Machine-learning estimates, not calculations

compound & functional & remark & result \\
\hline
Fm-3m InTe(110) covered by P6$_{3}$/mcm Ti$_{5}$Si$_{3}$(10-10) & ML-predicted r²SCAN+rVV10 & - & work of interfacial separation 2.2 J m⁻² \\
R-3m RbTmS$_{2}$(0001) covered by C2/m Ni$_{3}$Sn$_{4}$(100) & ML-predicted r²SCAN+rVV10 & this method failed a lab check: work of separation & work of interfacial separation 0.42 J m⁻² \\
LaAlO$_{3}$(10−10)–Cu(001) interface & ML-predicted r²SCAN+rVV10 & this method failed a lab check: a work of adhesion's change between two substrates & work of separation (WoS) 1.01 J m⁻² \\
Pnma CaSnO3(100) on Fm-3m K2Te(110) & ML-predicted r²SCAN+rVV10 & - & work of interfacial separation 0.83 J m⁻² \\